Surrogate-model predictions

Calculations on the C_Hf-In_Hf pair in monoclinic HfO2 with estimated HSE06 yield a complex binding energy, C_Hf(-4) + In_Hf(-1) → C_Hf–In_Hf(-5) of -0.42 eV.
Calculations on Sc on Al's site next to Zr on Al's site in alpha-Al2O3 in R-3c with estimated HSE06 yield a binding energy at E_F = the conduction band's bottom of 1.27 eV.
With ML-estimated HSE06, we obtain for substitutional B on the Si sublattice paired with a Lu_C substitution in 4H-SiC a neutral complex dissociation energy of 3.54 eV.
Calculations on a nearest-neighbor pair of a Ti_Ga substitution and Be on the Ga site in wurtzite GaN with ML-HSE06 yield a binding energy of the neutral pair of 3.04 eV.
With ML-HSE06, we obtain for the I_O-C_i pair in baddeleyite (ZrO2) (remark: shallow levels aren't counted) a +2/+1 level, VBM-referenced of 2.77 eV.
Calculations on a complex of N substituting for O and Sn substituting for Ga in beta-Ga2O3 in C2/m with ML-HSE06 yield a pair binding energy at total charge 0 of 0.77 eV.
Calculations on a pair made of interstitial vanadium and interstitial hydrogen in alpha-quartz silica with estimated HSE06 hybrid DFT yield a binding energy (positive if they attract) (H_i(+1) + vanadium_i(+2) → H_i–vanadium_i(+3)) of -1.65 eV.